Surrogate-model predictions

Crystal & Space group & System & Theory & Remark & Result \\
\hline
cubic gallium(III) arsenide & - & Be interstitial defect next to C incorporated on the As sublattice & ML-HSE06 & shallow levels aren't counted & transition level above valence band (+1/-1) 1.31 eV \\
rock salt magnesia & - & Mg vacancy defect next to P incorporated on the O sublattice & ML-estimated HSE06 & shallow levels aren't counted & transition level above valence band (+5/+3) 0.56 eV \\
w-aluminium nitride & - & vanadium interstitial defect next to In incorporated on the Al sublattice & surrogate HSE06 & shallow levels aren't counted & transition level above valence band (+2/+1) 2.7 eV \\
wurtzite zinc(II) oxide & P63mc, hexagonal & Li interstitial defect next to Ti incorporated on the Zn sublattice & ML-predicted HSE06 & shallow levels aren't counted & transition level above valence band (+2/+1) 2.33 eV \\
zinc blende indium(III) phosphide & F-43m, cubic & Cd incorporated on the In sublattice next to Ca incorporated on the In sublattice & ML-estimated HSE06 & shallow levels aren't counted & transition level above valence band (-1/-2) 0.31 eV \\
2H-tungsten(IV) selenide & P63/mmc, hexagonal & Ga incorporated on the W sublattice next to Al incorporated on the W sublattice & estimated HSE06 & shallow levels aren't counted & transition level above valence band (-1/-2) 0.66 eV \\
sinoite (disilicon dinitride oxide) & - & Cl interstitial defect next to Lu incorporated on the Si sublattice & ML-HSE06 & shallow levels aren't counted & transition level above valence band (+1/0) 0.68 eV \\
wurtzite gallium(III) nitride & P63mc, hexagonal & Ga interstitial next to a N vacancy defect & ML-estimated HSE06 & shallow levels aren't counted & transition level above valence band (+4/+3) 0.87 eV \\